Estimates, from a fitted model

Columns: ML-estimated stiffness coefficient C44 [GPa]; ML-estimated compression modulus [GPa]; ML-estimated coefficient of thermal conductivity [W/(m K)]
KSc3 11.2, 24.8, 12.3
Tl3P0.4As0.6Se3 (#160) 7.1, 20.4, 0.305
Zr2.38Cr0.62 30.7, 98, 5.9
CdErNi4 70, 141, 26.0
Tl2Cu3Te2I4 11.5, 21.3, 0.490
La2N0.5898C2.3592 (#220) 46.1, 100, 3.64
Si0.8Al0.2Ni3 120, 204, 11.9
Ca3(LuO3)2 61, 114, 2.69
La1.47Ca0.53NiO4 76, 135, 2.68